Surrogate-model predictions

Formula; Method; Remark; Work of separation [J/m²]
CdP2(100) covered by NbAu2(11-20); ML-estimated r²SCAN+rVV10; this method failed a lab check: work of separation; 1.5
Ca(100) covered by MgCu2(100); ML-estimated r²SCAN+rVV10; -; 1.9
YScO3(100) covered by hexagonal La(0001); ML-estimated r²SCAN+rVV10; this method failed a lab check: work of separation; 1.6
cubic BN(110) covered by Mo2N(101); ML-estimated r²SCAN+rVV10; this method failed a lab check: work of separation; 2.8
Li(100) covered by TaP(001); ML-estimated r²SCAN+rVV10; -; 2.6
P63/mmc Tb(10-10) on P42/n Nb3Si(100); ML-estimated r²SCAN+rVV10; -; 3.2
ZrW2(100) covered by NbAu2(11-20); ML-estimated r²SCAN+rVV10; -; 4.8
Fm-3m ScSe(100) on C2/c SrAl4O7(110); ML-estimated r²SCAN+rVV10; this method failed a lab check: work of separation; 1.5
TiO2(101) (P4_2/mnm) covered by YB2(11-20); ML-estimated r²SCAN+rVV10; this method failed a lab check: work of separation; 1.4
ScNiBi(110) covered by CuInSe2(101); ML-estimated r²SCAN+rVV10; -; 1.4
CoAl(110) on KTaO3(110); ML-estimated r²SCAN+rVV10; this method failed a lab check: a work of adhesion's change between two substrates; 1.1
Ni2Ge(100) covered by NdHg(110); ML-estimated r²SCAN+rVV10; -; 2.6
Ba4Ta2O9(10-10) covered by Ti2AlC(0001); ML-estimated r²SCAN+rVV10; this method failed a lab check: work of separation; 0.9
hexagonal CdSe(0001)A covered by Bi4Se3(0001); ML-estimated r²SCAN+rVV10; this method failed a lab check: work of separation; 0.4
NaHF2(11-20) covered by GdTaO4(001); ML-estimated r²SCAN+rVV10; -; 0.9
NiSi3P4(100) covered by AlGaN2(100) [wurtzite (11-20)]; ML-estimated r²SCAN+rVV10; -; 1.4
Ag(001) on MgAl2O4(001); ML-estimated r²SCAN+rVV10; this method failed a lab check: a work of adhesion's change between two substrates; 0.7
Pm-3m LaSn3(111) on P63mc CdBr2(0001) [4H polytype]; ML-estimated r²SCAN+rVV10; this method failed a lab check: work of separation; 0.4
ScRh3(111) covered by SrSn2As2(0001); ML-estimated r²SCAN+rVV10; -; 2
Fe3Al2Si4(021) covered by α-W(110); ML-estimated r²SCAN+rVV10; -; 4.7
Pbcn Mo2C(101) on Fm-3m Ag(100); ML-estimated r²SCAN+rVV10; -; 2.7
Ni2B(101) covered by TaN(10-10) (P-6m2); ML-estimated r²SCAN+rVV10; -; 2.3
NiGe(101) covered by Ta2Ni(211); ML-estimated r²SCAN+rVV10; -; 4.5
CeO2(110) covered by HfMo2(111); ML-estimated r²SCAN+rVV10; this method failed a lab check: work of separation; 2.6
SrMg2Bi2(10-11) covered by InGaO3(0001); ML-estimated r²SCAN+rVV10; -; 1.3
Fm-3m LaH2(110) on P42/mnm RuO2(100); ML-estimated r²SCAN+rVV10; -; 3.7
LiO(10-12) covered by Hf5Te4(110); ML-estimated r²SCAN+rVV10; this method failed a lab check: work of separation; 3.1
Pbcn Mo2C(101) on Immm CsS(011); ML-estimated r²SCAN+rVV10; this method failed a lab check: work of separation; 0.9
Sc(0001) on Ti2N(111); ML-estimated r²SCAN+rVV10; this method has passed no lab check, and failed one on pairs that react; 3
PdHg(110) covered by Pd2B(010); ML-estimated r²SCAN+rVV10; -; 2.3
Pd3Te2(110) covered by Sn(110); ML-estimated r²SCAN+rVV10; -; 1.8
P4/mmm BaNb4O6(100) on I4/mmm TiAl3(001); ML-estimated r²SCAN+rVV10; -; 3